Note: every value here is a machine-learned estimate of the named method's result; none was calculated or measured. Some random noise has been added.

[ML-predicted HSE06] The binding energy (separated minus paired, all defects neutral) for bulk 2H-WS2 containing Bi at a site normally held by S and substitutional Cl on the S site as nearest neighbours is 1.1 eV.
Going by ML-predicted r2SCAN, the relaxed adhesion energy (work per area to split the interface, minimized over which surface keeps the impurity) for Cr(110) bonded to LiTaO3(10-10) (lithium niobate structure) with H at 12.1 atoms per nm² in between (remark: not checked against measurements) should be 0.4 J/m².
Note that the ML-predicted HSE06 pair binding energy for Sn at a site normally held by Mo paired with substitutional Cu on the Mo site at nearest-neighbour distance in monolayer MoSe2 (remark: all defects neutral) is 0.9 eV.
[ML-predicted r2SCAN] The energy of segregation (dopant at the optimal interface site minus dopant in the semiconductor) for the Bi-on-Si substitution at an interface site in the amorphous Sc0.6La0.4O1.5/Si(001) stack (remark: an idealized interface; a learned potential made the glass) is -0.76 eV.
As for one Ti atom in place of a host Zn atom paired with substitutional Bi on the O site at nearest-neighbour distance in ZnO (P63mc), the neutral-pair binding energy with ML-predicted HSE06 comes out at 1.5 eV.
Checked the ML-predicted HSE06 association energy (energy released on pairing, with all species neutral) for a single Mg atom replacing Mo and one Fe atom adsorbed on the sheet in adjacent positions in the monolayer MoS2 lattice and got about 2.4 eV.
The defect binding energy (pair and separate parts all uncharged, positive means bound) obtained with ML-predicted HSE06 for interstitial Na as a nearest neighbour of a single Pt interstitial in θ-Al2O3 is 1.63 eV.
ML-predicted HSE06 neutral binding energy (referenced to the two isolated neutral defects, positive if pairing is favoured) for the nearest-neighbour pair of the vanadium interstitial and Si substituting for La in LaAlO3: 4.5 eV.
For the relaxed work of separation for a film of Re(0001) on WO3(010) (monoclinic tungsten trioxide structure) with a sheet density of 8.1e14 Cl atoms per cm² at the interface (remark: this method failed a lab check: a work of adhesion's change between two substrates), the ML-predicted r2SCAN+rVV10 value is 0.39 J/m².
ML-predicted r2SCAN work of separation (relaxed, with the impurity staying on whichever surface gives the lower energy) for the Ag(111)/Ca-ended CaSnO3(010) (orthorhombic perovskite structure) boundary decorated with Mg at a dose of 1.2e15 cm^-2 (remark: not checked against measurements): about 1.31 J/m².
Using ML-predicted HSE06, we find that the pair binding energy (energy of the isolated neutral defects minus that of the neutral pair) for a single Na interstitial next to substitutional Ti in silicon is about 0.83 eV.
The binding energy (neutral pair relative to its separate neutral parts, positive if bound) that ML-predicted HSE06 assigns to the nearest-neighbour pair of the Te_N substitutional defect and the Al monovacancy in AlN is 7.84 eV.
Within the ML-predicted r2SCAN+rVV10 approximation, the interfacial work of separation (both surfaces relaxed, impurity retained by the one that binds it more strongly) for the Zn(0001)/Ti-ended Ti2AlC(0001) (211 MAX structure) boundary decorated with F at an areal density of 1.8 nm^-2 (remark: this method has passed no lab check, and failed one on pairs that react) takes the value 2.6 J/m².
ML-predicted HSE06 | an extra Al atom between lattice sites added to a dopant-vacancy complex of composition B2V in Ge | attachment energy (one extra neutral interstitial joining a neutral cluster, positive if bound) | 6.21 eV
Method: ML-predicted r2SCAN+rVV10; property: work of separation after relaxation; structure: the Nb(110)-on-matlockite-type LaOCl(001) interface carrying C at a coverage of 1 ML (remark: this method failed a lab check: a work of adhesion's change between two substrates); value: about 0.6 J/m².
Note on silicon containing a substitutional Br atom and one H atom in an interstitial position as nearest neighbours: neutral-state binding energy with ML-predicted HSE06 is 1.9 eV.
